Machine-learning estimates, not calculations

[estimated r²SCAN] TaC [Fm-3m], Pt migration by the vacancy mechanism, rock-salt, on C's site, paired with a vacancy of C: migration barrier = 3.92 eV
[estimated HSE06] α-quartz O2Si [#154], defect pair of a potassium-for-silicon substitution and a zinc-for-silicon substitution (remark: shallow levels aren't counted): transition level above valence band (-3/-4) = 4.51 eV
[ML-predicted HSE06] alpha-Al2O3 [#167], defect pair of a rhenium-for-aluminum substitution and a tin-for-aluminum substitution (remark: shallow levels aren't counted): transition level above valence band (-1/-2) = 6.93 eV
[estimated HSE06] CaF2 [#225], defect pair of an yttrium-for-calcium substitution and an interstitial copper atom (remark: shallow levels aren't counted): transition level above valence band (+2/0) = 7.1 eV
[surrogate HSE06] 4H-CSi, defect pair of a selenium-for-carbon substitution and antisite silicon on the carbon sublattice: binding energy (positive if they attract) (Fermi level at the valence band's top) = -0.32 eV
[ML-HSE06] rhombohedral LaAlO3 [R-3c], Se on O's site next to interstitial K (remark: shallow levels aren't counted): transition level above valence band (+3/+1) = 1.21 eV
[ML-estimated HSE06] ordered Hf0.5Zr0.5O2 [#7], defect pair of an aluminum-for-hafnium substitution and a hafnium vacancy defect, ordered mixed crystal: binding energy (positive if they attract) (Al_Hf(-1) + v_Hf(0) → Al_Hf–v_Hf(-1)) = 0.96 eV
[ML-HSE06] α-quartz GeO2 [P3121], Se on O's site next to Ti on Ge's site: binding energy (positive if they attract) (Se_O(0) + Ti_Ge(0) → Se_O–Ti_Ge(0)) = -0.04 eV
[ML-estimated HSE06] monoclinic HfO2 [#14], defect pair of an interstitial copper atom and an interstitial copper atom: binding energy (positive if they attract) (Cu_i(+1) + Cu_i(+2) → Cu_i–Cu_i(+3)) = -0.09 eV
[ML-HSE06] zinc-blende InP [F-43m], Nb on In's site next to Si on P's site: binding energy (positive if they attract) (Fermi level at the valence band's top) = 0.94 eV
[ML-HSE06] Cu2O [Pn-3m], Co migration by the interstitial mechanism, cuprite, charge +3: migration barrier = 0.88 eV
[estimated HSE06] zinc-blende Si0.5Ge0.5, defect pair of a bismuth-for-silicon substitution and a gallium-for-silicon substitution, ordered mixed crystal: binding energy (positive if they attract) (between neutral defects) = 1.39 eV